Compound & Symmetry & Theory & Lowest photon energy with direct absorption coefficient α$_{dir}$ ≥ 1 μm⁻¹ [eV] \\
\hline
Cs$_2$Cu(CO$_3$)$_2$ & No. 14 & ML-r²SCAN shifted to the HSE06 gap & 3.83 \\
K$_3$Sc(PO$_4$)$_2$ & No. 164 & ML-r²SCAN shifted to the HSE06 gap & 6.33 \\
MgCr3O(TaO4)3 & P21/m & ML-r²SCAN+U shifted to the HSE06 gap & 3.96 \\
K3Ca2TaO6 & C2/m & ML-r²SCAN shifted to the HSE06 gap & 5.84 \\
BaIn$_2$AgBiS$_6$ & No. 39 & ML-r²SCAN+rVV10 shifted to the HSE06 gap & 2.48 \\
Cs$_2$MnGeBr$_6$ & No. 225 & ML-r²SCAN+U+rVV10 shifted to the HSE06 gap & 3.16 \\
Tl$_2$BiF$_5$ & No. 63 & ML-r²SCAN+rVV10 shifted to the HSE06 gap & 4.56 \\
Hf8O15 & Imm2 & ML-r²SCAN+U shifted to the HSE06 gap & 2.16 \\
Bi$_2$SrVO$_6$ & No. 14 & ML-r²SCAN+U shifted to the HSE06 gap & 3.01 \\
KPdF$_4$ & No. 62 & ML-r²SCAN+U shifted to the HSE06 gap & 2.78 \\
BaHfCdSe$_2$S$_2$ & No. 2 & ML-r²SCAN+rVV10 shifted to the HSE06 gap & 2.34 \\
InSiPSe & No. 186 & ML-r²SCAN shifted to the HSE06 gap & 2.13 \\
Sc$_2$ZrO$_5$ & No. 194 & ML-r²SCAN shifted to the HSE06 gap & 5.25 \\
Mg(PO$_3$)(OH) & No. 62 & ML-r²SCAN+rVV10 shifted to the HSE06 gap & 8.28 \\
Ce$_2$BiLiO$_6$ & No. 2 & ML-r²SCAN shifted to the HSE06 gap & 2.87 \\
Ba$_2$LaAuO$_6$ & No. 225 & ML-r²SCAN shifted to the HSE06 gap & 3.69 \\
Ra$_2$MgTeO$_6$ & No. 225 & ML-r²SCAN shifted to the HSE06 gap & 4.01 \\
SrGe5Se6 & C2/m & ML-r²SCAN shifted to the HSE06 gap+SOC & 0.85 \\
KSe$_4$S$_5$ & No. 2 & ML-r²SCAN+rVV10 shifted to the HSE06 gap & 1.97 \\
AgO$_2$ & No. 62 & ML-r²SCAN shifted to the HSE06 gap & 1.57 \\
K$_2$BaSbH & No. 123 & ML-r²SCAN+rVV10 shifted to the HSE06 gap & 1.46 \\
C$_{10}$H$_{10}$Cl$_2$Cu$_2$N$_2$ & No. 2 & ML-r²SCAN+rVV10 shifted to the HSE06 gap & 3.15 \\
YVAu$_2$S$_4$ & No. 56 & ML-r²SCAN+rVV10 shifted to the HSE06 gap & 1.59 \\
Ba$_3$ScSb$_3$ & No. 64 & ML-r²SCAN+rVV10 shifted to the HSE06 gap & 1.47 \\